Task: estimate the ML-r²SCAN result for Ca3H3Br2ClO3 (P2/c).
Answer: effective hole mass 3.12 m_e

Task: estimate the ML-r²SCAN result for ordered K0.75Na0.25IrF5 (No. 82).
Answer: effective hole mass 29.3 m_e

Task: estimate the ML-r2SCAN+U result for SrCd7In4Mo4O24 (No. 14).
Answer: effective hole mass 6.4 m_e

Q: What does ML-r²SCAN give for RaLiMoAsO7 (No. 159)?
A: The effective hole mass is 4.3 m_e.

Task: estimate the ML-r2SCAN+rVV10 result for Cs3SrSn2Br9 (No. 164).
Answer: effective hole mass 0.46 m_e

Task: estimate the ML-r²SCAN result for Mg2ScAgTeS3 (No. 2).
Answer: effective hole mass 0.60 m_e

Task: estimate the ML-r2SCAN+U result for Hf4ReP3O16 (No. 65).
Answer: effective hole mass 5.2 m_e

Q: What does ML-r²SCAN give for CaSiP2 (No. 122)?
A: The effective hole mass is 0.45 m_e.

Q: What does ML-r2SCAN+rVV10 give for CsNpTe2 (No. 194)?
A: The effective hole mass is 0.93 m_e.

Q: What does ML-r2SCAN+rVV10 give for LaCuMgTe3 (No. 11)?
A: The effective hole mass is 0.62 m_e.

Task: estimate the ML-r2SCAN+rVV10 result for Cs2K3RbV3Cu3Te12 (P-1).
Answer: effective hole mass 2.15 m_e

Task: estimate the ML-r2SCAN+U result for MgCo(AsS4)(SH) (No. 19).
Answer: effective hole mass 3.8 m_e

Task: estimate the ML-r²SCAN result for BaSrMg4N4 (P-3m1).
Answer: effective hole mass 1.21 m_e

Task: estimate the ML-r2SCAN+U result for Cu3In2CrO6 (P63/mcm).
Answer: effective hole mass 4.6 m_e

Task: estimate the ML-r2SCAN, averaged at 300 K, over all directions result for BaTe4O9 (No. 15).
Answer: average hole effective mass 2.88 m_e

Task: estimate the ML-r2SCAN+rVV10 result for C10H12ClNO6Cr (No. 1).
Answer: effective hole mass 26.3 m_e